# ML estimates for known or invented materials

Within ML-r²SCAN, PtAg2SiS4 (Pmn2_1) is found to have a maximum longitudinal piezoelectric stress coefficient of 0.36 C/m².
Within ML-r²SCAN, Sn2BrF3 (P2_13) is found to have a maximum longitudinal piezoelectric stress coefficient of 0.36 C/m².
Within ML-r²SCAN, ZnCa2TeO6 (R3) is found to have a maximum longitudinal piezoelectric stress coefficient of 1.90 C/m².
Li2SiSe2S (Cmc2_1) was studied in ML-r²SCAN, where its maximum longitudinal piezoelectric stress coefficient equals 0.21 C/m².
Within ML-r²SCAN+U and HSE06, Sr3BiSbO7 (I4mm) is found to have a maximum longitudinal piezoelectric stress coefficient of 1.51 C/m².
HgAg2SiSe3S (Cm) was studied in ML-r²SCAN+rVV10 and r²SCAN, where its maximum longitudinal piezoelectric stress coefficient equals 0.60 C/m².
AlGeF7 (P2_1) was studied in ML-r²SCAN, where its maximum longitudinal piezoelectric stress coefficient equals 0.18 C/m².
CdMg3Te4 (P-43m) was studied in ML-r²SCAN+rVV10 and r²SCAN, where its maximum longitudinal piezoelectric stress coefficient equals 0.17 C/m².
copper cobalt germanium sulfide (I-42m) was studied in ML-r²SCAN and PBEsol+U, where its maximum longitudinal piezoelectric stress coefficient equals 0.06 C/m².
TiZr3O8 (P-43m) was studied in ML-r²SCAN, where its maximum longitudinal piezoelectric stress coefficient equals 1.91 C/m².
Y3TmSe3S3 (I2_13) was studied in ML-r²SCAN, where its maximum longitudinal piezoelectric stress coefficient equals 0.05 C/m².
Sn2Tl4MnMgTe8 (I-42m) was studied in ML-r²SCAN, where its maximum longitudinal piezoelectric stress coefficient equals 0.11 C/m².